{"compound": "tetragonal Ta2Se(001)/monoclinic As2S3(010) contact", "method": "ML-r²SCAN+rVV10 with HSE06 band edges", "remark": "this method failed a lab check", "electron barrier height [eV]": 0.6}
{"compound": "Pd3Sn/BP(001) metal-semiconductor junction", "method": "ML-r2SCAN", "interfacial energy [J/m²]": 0.9}
{"compound": "HgNi2ZnO4", "space_group": "I-4", "method": "ML-GW (G0W0@HSE06)", "estimated energy band gap [eV]": 1.2}
{"compound": "trirutile WNbLiO6", "system": "(100) slab, from the bulk band edges", "method": "ML-HSE06", "IP [eV]": 8.6}
{"compound": "NbSn2/Si(111) metal-semiconductor junction", "method": "ML-r²SCAN with HSE06 band edges", "remark": "this method failed a lab check", "electron barrier height [eV]": 0.5}
{"compound": "PdCu", "space_group": "P63/mmc", "method": "ML-r2SCAN", "plasma frequency [eV]": 6.1}
{"compound": "SnPd6Sr2B", "space_group": "R-3m", "system": "(B_Pd + Pd_B) defect complex, charge: 0", "method": "ML-r2SCAN", "formation energy of a close antisite pair [eV]": 2.6}
{"compound": "Fe17Mn12Ta2Mg4Th", "space_group": "I4/mmm", "method": "ML-r2SCAN", "ΔE_f [eV atom⁻¹]": 0.1}
{"compound": "orthorhombic Zr3AlN(001)/RbTbO2(0001) [R-3m] contact", "method": "ML-r²SCAN+rVV10 with HSE06 band edges", "remark": "this method failed a lab check; 4f levels left out", "electron barrier height [eV]": 4.4}
{"compound": "Mg3Sc21Zn3Mo2", "space_group": "P-6m2", "method": "ML-r2SCAN", "α_V/3 at 300 K [10⁻⁶/K]": 11}
{"compound": "Al2MgSe4S2", "space_group": "P-4m2", "method": "ML-r2SCAN", "r2SCAN electronic dielectric constant": 5.3}
{"compound": "MgTb2S4", "space_group": "Fd-3m", "method": "ML-r2SCAN", "optical permittivity ε_opt": 5.0}